- Zr8B2N (space group C2/m), (001) surface: ML-DFT-r2SCAN direction-averaged surface stress (tensile positive) 1.41 N/m
- LaBiO$_{2}$(10$\bar{1}$0) (space group P$\bar{3}$): ML-DFT-r2SCAN direction-averaged surface stress (tensile positive) 0.31 N/m
- YIn$_{3}$O(01$\bar{1}$2) (space group R$\bar{3}$m): ML-DFT-r2SCAN direction-averaged surface stress (tensile positive) 0.83 N/m
- Sc$_{2}$ZnS$_{2}$O$_{2}$(110) (space group C2/m): ML-r2SCAN+U direction-averaged surface stress (tensile positive) 0.89 N/m
- YIr2Ge2 (space group I4/mmm), (101) surface: ML-DFT-r2SCAN direction-averaged surface stress (tensile positive) 0.37 N/m
- RuZr$_{4}$C$_{5}$(110) (space group I4/mmm): ML-DFT-r2SCAN direction-averaged surface stress (tensile positive) 2.58 N/m
- SrPdPtBi$_{2}$(301) (space group P2$_{1}$/m): ML-DFT-r2SCAN direction-averaged surface stress (tensile positive) 1.60 N/m
- Al$_{4}$NiRh$_{3}$(101) (space group I4/mmm): ML-DFT-r2SCAN direction-averaged surface stress (tensile positive) 2.13 N/m
- Rb$_{2}$PtH$_{6}$(110) (space group Fm$\bar{3}$m): ML-DFT-r2SCAN direction-averaged surface stress (tensile positive) 0.09 N/m
- LaAu$_{3}$(111) (space group Pm$\bar{3}$m): ML-DFT-r2SCAN direction-averaged surface stress (tensile positive) 1.59 N/m
- ScRhSb(100) (space group F$\bar{4}$3m): ML-DFT-r2SCAN direction-averaged surface stress (tensile positive) 0.81 N/m
- CeMg$_{3}$Ti$_{2}$N$_{6}$(011) (space group P$\bar{1}$): ML-DFT-r2SCAN direction-averaged surface stress (tensile positive) 1.10 N/m
- IrSbTe4 (space group P63/mmc), (10-12) surface: ML-DFT-r2SCAN direction-averaged surface stress (tensile positive) 0.41 N/m
- TmLu$_{2}$Ga$_{6}$Pd$_{6}$(010) (space group Cc): ML-DFT-r2SCAN direction-averaged surface stress (tensile positive) 1.13 N/m
- Bi$_{6}$O$_{8}$S(01$\bar{1}$2) (space group R$\bar{3}$): ML-DFT-r2SCAN direction-averaged surface stress (tensile positive) 0.20 N/m
- SrSn(PO$_{4}$)$_{2}$(132) (space group C2/c): ML-DFT-r2SCAN direction-averaged surface stress (tensile positive) 1.11 N/m